Surrogate-model predictions

crystal; method; remark; work of separation [J/m²]
LaBO3 (101) [Pnma]/SiO2 (001) [I-42d]; ML-predicted r²SCAN+rVV10; -; 2.35
RuAl (110)/B-terminated MgB2 (10−14) (aluminium diboride type); ML-predicted r²SCAN+rVV10; this method has passed no lab check, and failed one on pairs that react; 2.81
P-43m Cu3TaSe4(110) on Pnma CaZrO3(100); ML-predicted r²SCAN+rVV10; -; 0.92
MgAu (110) [Pm-3m]/BeSiN2 (010) [Pna21]; ML-predicted r²SCAN+rVV10; this method failed a lab check: work of separation; 1.64
Fd-3m ZrMo2(111) on Pm-3m ScPt3(111); ML-predicted r²SCAN+rVV10; -; 4.94
FePt (100) [P4/mmm]/Bi2Al4O9 (010) [Pbam]; ML-predicted r²SCAN+rVV10; this method failed a lab check: work of separation; 0.95
ZrTe (10-11) [P-6m2]/LaMg (111) [Pm-3m]; ML-predicted r²SCAN+rVV10; -; 1.86
SrTiO3 (110) [Pm-3m]/Cu3TaSe4 (110) [P-43m]; ML-predicted r²SCAN+rVV10; -; 0.81